Surrogate-model predictions

ML-estimated r²SCAN+rVV10 run on cubic HfRu (111)/hexagonal MoP (10-10) interface finished: work of separation = 4.5 J m-2
ML-estimated r²SCAN+rVV10 run on tetragonal TaRu (101)/hexagonal BN (0001) interface (remark: this method failed a lab check: work of separation) finished: work of separation = 0.8 J m-2
ML-estimated r²SCAN+rVV10 run on rhombohedral Bi4Se3 (0001)/hexagonal Zr (10-11) interface finished: work of separation = 3.1 J m-2
ML-estimated r²SCAN+rVV10 run on cubic V3Ge (111)/cubic YB6 (111) interface finished: work of separation = 3.3 J m-2
ML-estimated r²SCAN+rVV10 run on hexagonal Ta5N6 (10-10)/rhombohedral Ga2O3 (01-12) interface (remark: this method failed a lab check: work of separation) finished: work of separation = 3.1 J m-2
ML-estimated r²SCAN+rVV10 run on Ni (001)/antifluorite-type Na2O (111) interface (remark: this method failed a lab check: a work of adhesion's change between two substrates) finished: work of separation = 0.7 J m-2
ML-estimated r²SCAN+rVV10 run on hexagonal Sm (0001)/rhombohedral CdCN2 (11-20) interface (remark: this method failed a lab check: work of separation) finished: work of separation = 2.2 J m-2
ML-estimated r²SCAN+rVV10 run on orthorhombic PtGe2 (010)/rhombohedral InF3 (01-12) interface (remark: this method failed a lab check: work of separation) finished: work of separation = 0.8 J m-2
ML-estimated r²SCAN+rVV10 run on cubic YbHg (100)/trigonal MgCl2 (0001) interface (remark: this method failed a lab check: work of separation) finished: work of separation = 0.4 J m-2
ML-estimated r²SCAN+rVV10 run on cubic Al (110)/trigonal IrGe4 (10-11) interface finished: work of separation = 1.7 J m-2
ML-estimated r²SCAN+rVV10 run on I-42m V3S(110) on Pm-3n Nb3Sn(111) finished: work of separation = 3.6 J m-2
ML-estimated r²SCAN+rVV10 run on hexagonal TaB2 (10-11)/cubic Na3OCl (110) interface (remark: this method failed a lab check: work of separation) finished: work of separation = 0.5 J m-2